{"formula": "P4/nmm CuMnAs (001) on a F-43m indium phosphide (110) substrate", "xc": "ML-r2SCAN+rVV10 with HSE06 band edges", "remark": "this method failed a lab check", "Φ_Bn [eV]": 0.33}
{"formula": "La5Ge", "sg": "Cmmm", "xc": "ML-PBEsol", "predicted energy band gap [eV]": 0.00}